Estimates, from a fitted model

For each compound: ML-estimated elastic stiffness constant C44 [GPa]; ML-estimated Debye temperature θ_D [K]; ML-estimated thermal conductivity [W/(m K)]
Mo0.09Cr0.91 is 102, 580, 38
EuTi0.88Nb0.12O3 (No. 221) is 106, 530, 3.3
Mo5B3 is 182, 590, 41
Ta7S3 is 80, 300, 3.4
Sr(BrO3)2 is 17.0, 260, 1.6
LiYbCa2Cl2F6 is 32.5, 360, 2.0
Pr2Ti2O7 is 75, 500, 1.8
SrTbFeCuO5 (P4mm) is 49.5, 410, 4.3
CrGe2 is 82, 470, 3.9
AlB (No. 225) is 38.2, 730, 180
NV2 is 150, 680, 32
MnP2 is 113, 710, 14
GdMn4Cu21S20 is 32.3, 290, 1.2
Ca6Zn23 is 38.5, 310, 45
K0.95Li0.05N3 is 8.9, 300, 2.1
La6S10Ni is 32.3, 280, 1.2
Sn0.3Ge0.7F4 is 13.1, 260, 2.1
RbCaCl3 is 9.1, 230, 1.6
NaCo3 is 37.7, 330, 29
LuSiPd3 is 67, 260, 12
ordered Cs1.5Na0.5CrS4 is 6.3, 170, 0.8
Tb2Te2O7 (No. 227) is 42.5, 340, 1.7